Predictions of a model fitted to DFT:

ScAu2Ge2 (space group I4/mmm) / ML-DFT (r2SCAN) / elastic constant C11 135 GPa
AgPtYGa (space group Amm2, #38) / ML-DFT (r2SCAN) / elastic constant C11 150 GPa
In2Y4Zr3 (space group C2/m, #12) / ML-DFT (r2SCAN) / elastic constant C11 101 GPa
Hg4Ni5B6 (space group P4/mmm, #123) / ML-DFT (r2SCAN) / elastic constant C11 259 GPa
GaIrMg2Sn (space group P4/mmm, #123) / ML-DFT (r2SCAN) / elastic constant C11 165 GPa
MnNi3Ca3O8 (space group R-3m, #166) / ML-r²SCAN+U / elastic constant C11 257 GPa
Mo3Ta3C (space group P4/nmm, #129) / ML-DFT (r2SCAN) / elastic constant C11 465 GPa
Ca15Ti4In45Ru6 (space group P-42m) / ML-DFT (r2SCAN) / elastic constant C11 95 GPa
SnTi4N3 (space group P63/mmc, #194) / ML-DFT (r2SCAN) / elastic constant C11 368 GPa
Nb4InB2O (space group P-6m2) / ML-DFT (r2SCAN) / elastic constant C11 342 GPa
K3Eu(CO3)3 (space group C2) / ML-DFT (r2SCAN) / elastic constant C11 82 GPa
Sn2Pt2AgBa (space group P-3m1, #164) / ML-DFT (r2SCAN) / elastic constant C11 150 GPa
Sc2Co4AgGe4Pt2 (space group Cm) / ML-DFT (r2SCAN) / elastic constant C11 231 GPa
NbI3 (space group P-1, #2) / ML-r²SCAN+U+rVV10 / elastic constant C11 36 GPa
Mg4InZn (space group C2/c) / ML-DFT (r2SCAN) / elastic constant C11 67 GPa
Sr2Ni4ZnGa3 (space group P-4m2) / ML-DFT (r2SCAN) / elastic constant C11 126 GPa